BaCu4O5 (#81) | ML-r²SCAN | elastic constant (C13) 59 GPa
RePt3 (#44) | ML-r²SCAN | elastic constant (C13) 199 GPa
Cr4Ni3SnS12 (#5) | ML-r²SCAN | elastic constant (C13) 41 GPa
BaSe (#186) | ML-r²SCAN+rVV10 | elastic constant (C13) 24 GPa
Ra2TcF8 (#12) | ML-r²SCAN | elastic constant (C13) 32 GPa
Nb4SmS3 (I4/mmm) | ML-r²SCAN | elastic constant (C13) 74 GPa
AgRhGeS4 (#74) | ML-r²SCAN | elastic constant (C13) 74 GPa
Zr12YbAl3 (#51) | ML-r²SCAN | elastic constant (C13) 61 GPa
ThSi2C (#166) | ML-r²SCAN | elastic constant (C13) 67 GPa
BaZnSiO4 (#74) | ML-r²SCAN | elastic constant (C13) 70 GPa
Al2In2Cu2AuZn (P-4m2) | ML-r²SCAN | elastic constant (C13) 87 GPa
Ca3Zr2CuRh9 (#119) | ML-r²SCAN | elastic constant (C13) 111 GPa
ZrNiAl5 (#123) | ML-r²SCAN | elastic constant (C13) 69 GPa
Hf13Ta5C3N (#10) | ML-r²SCAN | elastic constant (C13) 104 GPa
Mn5Zn2 (C2/m) | ML-r²SCAN | elastic constant (C13) 42 GPa
TaIrSi (#62) | ML-r²SCAN | elastic constant (C13) 177 GPa
Sc2ZrSnZn (#123) | ML-r²SCAN | elastic constant (C13) 54 GPa
Fe2Te5GaB2 (#127) | ML-r²SCAN | elastic constant (C13) 21 GPa
Li2Te4RuO12 (#2) | ML-r²SCAN | elastic constant (C13) 25 GPa
LaNbO4 (C2/c) | ML-r²SCAN | elastic constant (C13) 101 GPa
Mn2Co9Ga (#123) | ML-r²SCAN | elastic constant (C13) 150 GPa
AuNiAl3 (#11) | ML-r²SCAN | elastic constant (C13) 85 GPa
ScNpO3 (#62) | ML-r²SCAN | elastic constant (C13) 125 GPa
MgAl4CdSb6 (#4) | ML-r²SCAN+rVV10 | elastic constant (C13) 31 GPa
BaLuMgTe2AuO12 (#7) | ML-r²SCAN | elastic constant (C13) 57 GPa
V5CrGe2 (#115) | ML-r²SCAN | elastic constant (C13) 96 GPa
EuAgScSe3 (#12) | ML-r²SCAN | elastic constant (C13) 41 GPa
Hf3Ta2Ga3 (P63/mcm) | ML-r²SCAN | elastic constant (C13) 70 GPa
Cs2Mn3V2O8(CO3) (#176) | ML-r²SCAN+U | elastic constant (C13) 38 GPa
Y6Ni2Hg (#71) | ML-r²SCAN | elastic constant (C13) 43 GPa
CaLaPd2In4 (Amm2) | ML-r²SCAN | elastic constant (C13) 46 GPa
C30H28Co2N6O10 (#2) | ML-r²SCAN+rVV10 | elastic constant (C13) 17 GPa